Estimates from a network trained on simulations for known or invented materials.

When Cmcm ZrSi2(021) on I4/mcm Ta2Si(101) is calculated with ML-r2SCAN+rVV10 (remark: this method failed a lab check), the work of separation W_sep is 3.53 J/m2.
When a monoclinic CuAl(11-2)/cubic InP(111)B junction is calculated with ML-r2SCAN+rVV10 (remark: this method failed a lab check), the work of separation W_sep is 1.91 J/m2.
We ran ML-r2SCAN+rVV10 on a WC-type MoP(10-11)/trigonal Ta2C(10-10) junction (remark: this method failed a lab check) and found that its work of separation W_sep is 4.93 J/m2.
When a cubic CdS(111)B/hexagonal MoTe2(0001) junction is calculated with ML-r2SCAN+rVV10 (remark: this method failed a lab check), the work of separation W_sep is 0.39 J/m2.
We ran ML-r2SCAN+rVV10 on a cubic CoSi2(110)/cuprite Cu2O(110) junction (remark: this method failed a lab check) and found that its work of separation W_sep is 2.23 J/m2.
We ran ML-r2SCAN+rVV10 on a trigonal HfS2(0001)/cubic antiperovskite Ca3PN(100) junction (remark: this method failed a lab check) and found that its work of separation W_sep is 0.94 J/m2.
When I4/mcm BaTe2(112) on P42/ncm AuI(001) is calculated with ML-r2SCAN+rVV10 (remark: this method failed a lab check), the work of separation W_sep is 0.29 J/m2.
We ran ML-r2SCAN+rVV10 on a SiO2(100) [P4_12_12]/tetragonal Sr3Ti2O7(001) junction, lattice match 2 (remark: this method failed a lab check) and found that its work of separation W_sep is 2.30 J/m2.
We ran ML-r2SCAN+rVV10 on a cubic HfN(100)/cubic InP(110) junction (remark: this method failed a lab check) and found that its work of separation W_sep is 1.53 J/m2.
When a cubic Fe(110)/A15 Nb3Au(100) junction is calculated with ML-r2SCAN+rVV10 (remark: this method failed a lab check), the work of separation W_sep is 4.42 J/m2.
When a rock-salt MgO(100)/rhombohedral NaLuS2(10-14) junction, lattice match 2 is calculated with ML-r2SCAN+rVV10 (remark: this method failed a lab check), the work of separation W_sep is 0.63 J/m2.
When a L-Mg2NF(001)/cubic Y2O3(110) junction is calculated with ML-r2SCAN+rVV10 (remark: this method failed a lab check), the work of separation W_sep is 1.30 J/m2.
When a cubic CeO2(111)/monoclinic ZnV2O6(10-1) junction is calculated with ML-r2SCAN+rVV10 (remark: this method failed a lab check), the work of separation W_sep is 1.17 J/m2.
When Fm-3m VN(100) on Fm-3m Co2MnAl(111), fit 2 is calculated with ML-r2SCAN+rVV10 (remark: this method failed a lab check), the work of separation W_sep is 3.70 J/m2.
When a tetragonal Pd4S(110)/rhombohedral GeSb2Te4(0001) junction is calculated with ML-r2SCAN+rVV10 (remark: this method failed a lab check), the work of separation W_sep is 1.98 J/m2.
When a tetragonal TiAl3(001)/rhombohedral CdCN2(11-20) junction is calculated with ML-r2SCAN+rVV10 (remark: this method failed a lab check), the work of separation W_sep is 1.86 J/m2.
When a TiSi2(001) [Cmcm]/orthorhombic CaBr2(010) junction is calculated with ML-r2SCAN+rVV10 (remark: this method failed a lab check), the work of separation W_sep is 0.39 J/m2.
When a rock-salt NaH(100)/trigonal Li2CeN2(0001) junction is calculated with ML-r2SCAN+rVV10 (remark: this method failed a lab check), the work of separation W_sep is 0.52 J/m2.
When a SiO2(101) [P4_12_12]/trigonal SiO2(10-10) junction is calculated with ML-r2SCAN+rVV10 (remark: this method failed a lab check), the work of separation W_sep is 3.90 J/m2.
We ran ML-r2SCAN+rVV10 on a TaN(10-10) [P-62m]/monoclinic Ta2O5(111) junction (remark: this method failed a lab check) and found that its work of separation W_sep is 2.75 J/m2.
When a L21 Co2FeAl(110)/trigonal SiO2(10-10) junction is calculated with ML-r2SCAN+rVV10 (remark: this method failed a lab check), the work of separation W_sep is 2.46 J/m2.
We ran ML-r2SCAN+rVV10 on Pnna GeAsSe(001) on P63/mmc CaIn2P2(0001), fit 2 (remark: this method failed a lab check) and found that its work of separation W_sep is 0.80 J/m2.
When a B2 HoRh(110)/trigonal BaMg2As2(10-11) junction, lattice match 2 is calculated with ML-r2SCAN+rVV10 (remark: this method failed a lab check), the work of separation W_sep is 1.19 J/m2.
We ran ML-r2SCAN+rVV10 on a cubic SrTiO3(100)/antifluorite K2Te(110) junction (remark: this method failed a lab check) and found that its work of separation W_sep is 0.64 J/m2.